Values estimated by a neural network (not calculations):

La₂N (space group Fdd2, no. 43) by ML-DFT-r2SCAN → room-temperature resistivity 156 μΩ·cm
Al₃Fe₂Sr (space group Cmcm, no. 63) by ML-DFT-r2SCAN → room-temperature resistivity 67 μΩ·cm
PdNb₄Si (space group P4/mcc, no. 124) by ML-DFT-r2SCAN → room-temperature resistivity 106 μΩ·cm
CuV (space group Pbcm, no. 57) by ML-DFT-r2SCAN → room-temperature resistivity 37.2 μΩ·cm
CoPa (space group Cmcm, no. 63) by ML-DFT-r2SCAN → room-temperature resistivity 18.9 μΩ·cm
Zn₃H (space group P4/mmm, no. 123) by ML-DFT-r2SCAN → room-temperature resistivity 7.1 μΩ·cm
La7Sn3C2 (space group Cmmm) by ML-DFT-r2SCAN → room-temperature resistivity 144 μΩ·cm
HfNiAl5 (space group P4/mmm) by ML-DFT-r2SCAN → room-temperature resistivity 13.6 μΩ·cm